Machine-learning estimates for real and hypothetical materials (not simulated directly).

Crystal, Space group, Functional, Result
BaAu2SnS4, I222, ML-r2SCAN and r2SCAN+rVV10, high-frequency dielectric constant 6.30
CrO3, R-3c, ML-HSE06, total (electronic + ionic) dielectric constant 49.9
LaFe2Cu2O4Se2, I4/mmm, ML-r2SCAN+rVV10, orientation-averaged linear expansion coefficient α(300 K) 12.5 10⁻⁶/K
CoW2Sb2O10, C2/c, ML-r2SCAN+U, formation energy per atom -1.83 eV per atom